A fitted model's guesses for known or invented materials (not first-principles results)

Task: estimate the ML model of a dielectric-dependent hybrid+SOC result for PbSn0.75Ti0.25O3/PbSnO3 on LaAl0.25Sc0.75O3(001) (remark: this method failed a lab check).
Answer: ΔEc (PbSnO3 relative to PbSn0.75Ti0.25O3) -0.32 eV

Q: What does an ML model of the study of adsorption in HSE06 (starting from r2SCAN's structures) give for a monoclinic AuGa3Sc6(001) slab [P21/m]?
A: The OH adsorption energy (HSE06) is -2.51 eV.

Task: estimate the ML-r²SCAN result for Li3CuSe3Br4 [Pmna].
Answer: effective hole mass 2.81 m0

Q: What does ML-HSE06 with spin-orbit coupling give for tetragonal AsCa2Li2N [I-42d]?
A: The estimated E_gap is 1.97 eV.